Machine-learning estimates, not calculations

surrogate HSE06 gives the Nb_In-F_i pair in bixbyite In2O3 a binding energy (attraction positive) for Nb_In(+2) + F_i(0) → Nb_In–F_i(+2) of 0.32 eV. ML-predicted HSE06 predicts that the Sr_Hf-F_i pair in polar orthorhombic HfO2 has a charge-conserving binding energy for Sr_Hf(0) + F_i(0) → Sr_Hf–F_i(0) of 1.5 eV. surrogate HSE06 predicts that a single N atom replacing P and a single Na interstitial side by side in zinc-blende InP has a binding energy (positive if they attract) (N_P(0) + Na_i(+1) → N_P–Na_i(+1)) of -0.01 eV. ML-estimated HSE predicts that a defect pair of Ga replacing Si and vanadium replacing Si in 4H-silicon carbide (remark: shallow levels aren't counted) has a (1−/2−) CTL above the VBM of 2.56 eV. surrogate HSE06 gives the Ag_Si-Cu_i complex in α-quartz SiO2 a stabilization energy of the pair in Ag_Si(-1) + Cu_i(+1) → Ag_Si–Cu_i(0) of 2.9 eV. ML-estimated HSE06 gives Cl substituting for N next to Cl at a site normally held by N in wurtzite AlN a binding energy of the complex formed via Cl_N(0) + Cl_N(+1) → Cl_N–Cl_N(+1) of 0.51 eV. ML-estimated HSE06 gives the V_O defect in the first coordination shell of an interstitial F atom in monoclinic ZrO2 a binding energy of the neutral pair of 3.83 eV. surrogate HSE06 gives an empty Al lattice site with substitutional Li on the Al site as its nearest neighbour in α-Al2O3 (remark: shallow levels aren't counted) a ε(-3/-4) measured down from the conduction band edge of 5.55 eV. ML-estimated HSE06 predicts that substitutional Ge on the B sublattice beside a B_N substitution in h-BN (remark: shallow levels aren't counted) has a ε(+1/0) above the valence band maximum of 2.04 eV. surrogate HSE06 gives Se on O's site next to interstitial K in rutile TiO2 a binding energy (positive if they attract) (Se_O(0) + K_i(+1) → Se_O–K_i(+1)) of 0.03 eV. ML-estimated HSE06 predicts that Li at an interstitial site adjacent to the Na_i defect in Si-I (remark: shallow levels aren't counted) has a transition level above valence band (+2/0) of 0.98 eV. ML-predicted HSE06 gives Se interstitial [0] in C (diamond-cubic) a migration barrier of 4.53 eV. ML-estimated HSE06 predicts that a vacancy of Ga next to a vacancy of Ga in α-GaN (remark: shallow levels aren't counted) has a ε(0/-1) − E_V of 1.6 eV. estimated HSE06 gives the +1 state of the Ga interstitial in Y3Al5O12 (garnet) an activation energy for migration of 0.65 eV. ML-estimated HSE06 gives diffusing Ga interstitials, q = +3 in zinc-blende ZnTe a long-range migration barrier of 1.12 eV. ML-predicted HSE06 predicts that substitutional Ti on the Cd sublattice beside a S atom occupying a Te site in zinc-blende CdTe has a binding energy of the pair in charge state +1 of 0.09 eV.